Within ML-r2SCAN+rVV10, tungsten disilicide (001) with a scandium trialuminide (111) overlayer (remark: this method failed a lab check) is found to have a work of separation of 2.8 J/m².
Within ML-r2SCAN+rVV10, antimony trisulfide (100) with a TlErS2(0001) overlayer (remark: this method failed a lab check) is found to have a work of separation of 0.2 J/m².
CZTS(001) with an AlInN2(110) [wurtzite (10-10)] overlayer, coincidence cell 3 was studied in ML-r2SCAN+rVV10 (remark: this method failed a lab check), where its work of separation equals 1.7 J/m².
Within ML-r2SCAN+rVV10, R-3m Sb(0001) on P-3m1 Sm2O2S(0001) (remark: this method failed a lab check) is found to have a work of separation of 0.4 J/m².
Zr2Ni(110) with a lead selenide (110) overlayer was studied in ML-r2SCAN+rVV10 (remark: this method failed a lab check), where its work of separation equals 2.6 J/m².
Within ML-r2SCAN+rVV10, magnesium oxide (100) with a Nb3B2(110) overlayer (remark: this method failed a lab check) is found to have a work of separation of 1.2 J/m².
Within ML-r2SCAN+rVV10, Ag2BaGeS4(001) with a hexagonal molybdenum ditelluride (0001) overlayer (remark: this method failed a lab check) is found to have a work of separation of 0.3 J/m².
calcium sulfate (001) with a NaTlO2(10-14) overlayer was studied in ML-r2SCAN+rVV10 (remark: this method failed a lab check), where its work of separation equals 0.6 J/m².
Within ML-r2SCAN+rVV10, aluminum arsenide (111)A with an AlGaAs2(100) [zincblende (110)] overlayer (remark: this method failed a lab check) is found to have a work of separation of 1.3 J/m².
P-3m1 SrMg2N2(0001) on Fm-3m ZnO(100) was studied in ML-r2SCAN+rVV10 (remark: this method failed a lab check), where its work of separation equals 1.7 J/m².
dinickel silicide (100) with a tungsten disulfide (0001) overlayer was studied in ML-r2SCAN+rVV10 (remark: this method failed a lab check), where its work of separation equals 1.2 J/m².
Within ML-r2SCAN+rVV10, Ba2ZnAs2(010) with a barium orthoplumbate (001) overlayer (remark: this method failed a lab check) is found to have a work of separation of 0.9 J/m².
Within ML-r2SCAN+rVV10, Pm-3m TmTl(110) on Fd-3m C(100) (remark: this method failed a lab check) is found to have a work of separation of 3.7 J/m².
Co2MnGe(100) with an iron(110) overlayer, coincidence cell 4 was studied in ML-r2SCAN+rVV10 (remark: this method failed a lab check), where its work of separation equals 5.2 J/m².
Cmcm Zr3AlN(001) on P4/mmm CoPt(100), fit 3 was studied in ML-r2SCAN+rVV10 (remark: this method failed a lab check), where its work of separation equals 4.7 J/m².
Nb3Si2(110) with a thorium(111) overlayer was studied in ML-r2SCAN+rVV10 (remark: this method failed a lab check), where its work of separation equals 3.4 J/m².